{"formula": "orthorhombic potassium orthovanadate", "sg": "Pnma, no. 62", "xc": "ML-r²SCAN", "m_e* [m₀]": 6}
{"formula": "monoclinic Gd2 O5 V1", "sg": "C2/c, no. 15", "xc": "ML-r²SCAN", "m_e* [m₀]": 10}
{"formula": "monoclinic Ca4 Fe2 N8 Pu1 Re1", "sg": "P2_1/m, no. 11", "xc": "ML-r²SCAN", "m_e* [m₀]": 2.6}
{"formula": "monoclinic C12H18N4O2", "sg": "C2/c, no. 15", "xc": "ML-r²SCAN", "m_e* [m₀]": 5}
{"formula": "Ga2P2HCl", "sg": "P21/m", "xc": "ML-r²SCAN+rVV10", "m_e* [m₀]": 0.4}
{"formula": "orthorhombic Ca1 La2 Te4", "sg": "Imma, no. 74", "xc": "ML-r²SCAN+rVV10", "m_e* [m₀]": 0.5}
{"formula": "Mg4Sb2O9", "sg": "P-3c1", "xc": "ML-r²SCAN", "m_e* [m₀]": 0.4}
{"formula": "monoclinic hafnium pyrophosphate", "sg": "P2_1/c, no. 14", "xc": "ML-r²SCAN", "m_e* [m₀]": 1.6}
{"formula": "triclinic B15 H13 Ir1 O5", "sg": "P1, no. 1", "xc": "ML-r²SCAN+rVV10", "m_e* [m₀]": 9}
{"formula": "monoclinic Li4 Ni1 O6 W1", "sg": "C2, no. 5", "xc": "ML-r²SCAN", "m_e* [m₀]": 4}
{"formula": "orthorhombic As2 Ca2 Hg1", "sg": "Cmc2_1, no. 36", "xc": "ML-r²SCAN", "m_e* [m₀]": 0.13}
{"formula": "monoclinic Ge3 Li4 O12 Zr2", "sg": "Cm, no. 8", "xc": "ML-r²SCAN", "m_e* [m₀]": 0.6}